A fitted model's guesses for possibly hypothetical materials (not calculations).

Calculations on the InGaAs (In content 18.75%)–AlAs heterointerface on a (110) Ge substrate with ML-HSE06 + SOC (remark: this method failed a lab check) yield a CBO (second layer − the first layer) of 0.23 eV.
With ML-HSE06 + SOC, we obtain for the GaAsSb (Sb content 81.25%)–InSb heterointerface on a (110) GaSb substrate (remark: this method failed a lab check) a CBO (second layer − the first layer) of 0.19 eV.
With ML-HSE06 + SOC, we obtain for the In0.3125Al0.6875As0.8125Sb0.1875–InGaAs (In content 50%) heterointerface on a (001) InAs substrate (remark: this method failed a lab check) a CBO (second layer − the first layer) of -0.76 eV.
With ML-HSE06 + SOC, we obtain for the In0.5Ga0.5As0.4375P0.5625–In0.4375Al0.4375Ga0.125As0.8125Sb0.1875 heterointerface on a (001) InP substrate (remark: this method failed a lab check) a CBO (second layer − the first layer) of 0.20 eV.
Calculations on the AlGaSb (Al content 31.25%)–AlPSb (Sb content 87.5%) heterointerface on a (110) InAs substrate with ML-HSE06 + SOC (remark: this method failed a lab check) yield a CBO (second layer − the first layer) of 0.08 eV.
Calculations on the InAsSb (Sb content 6.25%)–AlAsSb (Sb content 50%) heterointerface on a (001) InP substrate with ML-HSE06 + SOC (remark: this method failed a lab check) yield a CBO (second layer − the first layer) of 1.07 eV.
With ML-HSE06 + SOC, we obtain for the SiSn (Sn content 3.125%)–GaAsP (P content 68.75%) heterointerface on a (110) GaAs substrate (remark: this method failed a lab check) a CBO (second layer − the first layer) of 0.54 eV.
Calculations on GaAs0.75P0.25/In0.625Ga0.375P on GaAs(001) with ML-HSE06 + SOC (remark: this method failed a lab check) yield a CBO (second layer − the first layer) of -0.10 eV.
Calculations on the MgZnO (Mg content 18.75%)–In0.0625Al0.375Ga0.5625N heterointerface on a (10−10) Al0.25Ga0.75N substrate with ML-HSE06 + SOC (remark: this method failed a lab check) yield a CBO (second layer − the first layer) of 0.33 eV.
With ML-HSE06 + SOC, we obtain for the InGaAs (In content 75%)–HgMgS (Hg content 37.5%) heterointerface on a (001) InP substrate (remark: this method failed a lab check) a CBO (second layer − the first layer) of 0.37 eV.
With ML-HSE06 + SOC, we obtain for the In0.8125Al0.1875As0.875P0.125–Zn0.625Cd0.375S0.0625Se0.625Te0.3125 heterointerface on a (001) InAs substrate (remark: this method failed a lab check) a CBO (second layer − the first layer) of 0.38 eV.
Calculations on the InAsP (P content 62.5%)–ZnS0.6875Se0.125Te0.1875 heterointerface on a (110) GaAs substrate with ML-HSE06 + SOC (remark: this method failed a lab check) yield a CBO (second layer − the first layer) of 0.43 eV.
Calculations on the In0.0625Al0.125Ga0.8125As0.3125Sb0.6875–Al0.0625Ga0.9375As0.4375Sb0.5625 heterointerface on a (001) InAs substrate with ML-HSE06 + SOC (remark: this method failed a lab check) yield a CBO (second layer − the first layer) of -0.11 eV.
Calculations on the In0.3125Al0.6875As0.375P0.625–InGaAs (In content 12.5%) heterointerface on a (001) In0.4375Ga0.5625As substrate with ML-HSE06 + SOC (remark: this method failed a lab check) yield a CBO (second layer − the first layer) of -0.44 eV.
With ML-HSE06 + SOC, we obtain for the Au–SiGe (Ge content 46.875%) heterointerface on a (001) Si substrate (remark: this method failed a lab check) a CBO (second layer − the first layer) of 0.04 eV.
Calculations on the InGaAs (In content 25%)–Hg0.3125Zn0.6875S0.125Se0.875 heterointerface on a (001) GaAs substrate with ML-HSE06 + SOC (remark: this method failed a lab check) yield a CBO (second layer − the first layer) of -0.26 eV.
Calculations on the AlN–In0.0625Al0.0625Ga0.875N heterointerface on a (0001) Al0.0625Ga0.9375N substrate with ML-HSE06 + SOC (remark: this method failed a lab check) yield a CBO (second layer − the first layer) of -1.48 eV.
With ML-HSE06 + SOC, we obtain for the InAlAs (In content 68.75%)–AlAsSb (Sb content 18.75%) heterointerface on a (110) GaAs substrate (remark: this method failed a lab check) a CBO (second layer − the first layer) of 0.18 eV.
Calculations on the AlGaP (Al content 18.75%)–In0.1875Ga0.8125As0.6875P0.3125 heterointerface on a (110) GaAs substrate with ML-HSE06 + SOC (remark: this method failed a lab check) yield a CBO (second layer − the first layer) of -0.11 eV.
Calculations on the InAlAs (In content 31.25%)–In0.1875Al0.375Ga0.4375As heterointerface on a (001) AlAs0.1875P0.8125 substrate with ML-HSE06 + SOC (remark: this method failed a lab check) yield a CBO (second layer − the first layer) of 0.21 eV.
With ML-HSE06 + SOC, we obtain for the In0.1875Al0.8125As0.1875P0.8125–ZnMgSe (Zn content 75%) heterointerface on a (110) GaAs substrate (remark: this method failed a lab check) a CBO (second layer − the first layer) of 0.01 eV.
Calculations on the AlAsP (P content 68.75%)–Zn0.9375Mg0.0625S0.3125Se0.6875 heterointerface on a (001) ZnSe substrate with ML-HSE06 + SOC (remark: this method failed a lab check) yield a CBO (second layer − the first layer) of 0.20 eV.
With ML-HSE06 + SOC, we obtain for the AlAsSb (Sb content 6.25%)–In0.25Ga0.75P0.5Sb0.5 heterointerface on a (001) Ge substrate (remark: this method failed a lab check) a CBO (second layer − the first layer) of 0.19 eV.
Calculations on the In0.125Ga0.875As0.375Sb0.625–ZnS heterointerface on a (001) GaAs substrate with ML-HSE06 + SOC (remark: this method failed a lab check) yield a CBO (second layer − the first layer) of 0.11 eV.
Calculations on In0.1875Al0.6875Ga0.125P/AlP on GaAs0.625P0.375(001) with ML-HSE06 + SOC (remark: this method failed a lab check) yield a CBO (second layer − the first layer) of -0.24 eV.
Calculations on the In0.9375Al0.0625As0.5625P0.4375–Al0.375Ga0.625As0.9375Sb0.0625 heterointerface on a (001) GaAs substrate with ML-HSE06 + SOC (remark: this method failed a lab check) yield a CBO (second layer − the first layer) of 0.61 eV.
With ML-HSE06 + SOC, we obtain for AlAs0.375P0.625/Al0.3125Ga0.6875As on GaAs(001) (remark: this method failed a lab check) a CBO (second layer − the first layer) of 0.44 eV.
With ML-HSE06 + SOC, we obtain for the Al0.125Ga0.875As0.625P0.375–InSb heterointerface on a (001) GaP substrate (remark: this method failed a lab check) a CBO (second layer − the first layer) of -0.83 eV.
Calculations on Zn0.6875Cd0.3125Se/Cd0.375Mg0.625Se on GaAs(001) with ML-HSE06 + SOC (remark: this method failed a lab check) yield a CBO (second layer − the first layer) of 0.21 eV.
With ML-HSE06 + SOC, we obtain for the GaAsSb (Sb content 12.5%)–AlAsSb (Sb content 18.75%) heterointerface on a (110) GaAs substrate (remark: this method failed a lab check) a CBO (second layer − the first layer) of -0.05 eV.
With ML-HSE06 + SOC, we obtain for the In0.125Ga0.875As0.125Sb0.875–AlAs heterointerface on a (001) InP0.1875Sb0.8125 substrate (remark: this method failed a lab check) a CBO (second layer − the first layer) of 0.13 eV.
Calculations on the In0.125Ga0.875As0.375P0.625–ZnCdS (Zn content 37.5%) heterointerface on a (001) GaP substrate with ML-HSE06 + SOC (remark: this method failed a lab check) yield a CBO (second layer − the first layer) of -0.58 eV.